Machine-learning estimates, not calculations

Within estimated r2SCAN+rVV10, ZrRh3(100) grown on Mo2B(001) is found to have a work of separation of 5.94 J/m².

Within estimated r2SCAN+rVV10, NbPd3(112) grown on FeNi3(111) is found to have a work of separation of 4.12 J/m².

Ti2N(111) grown on Pd(111) was studied in estimated r2SCAN+rVV10, where its work of separation equals 4.83 J/m².

Bi2Ir2O7(110) grown on Cu2GeTe3(010) was studied in estimated r2SCAN+rVV10, where its work of separation equals 0.98 J/m².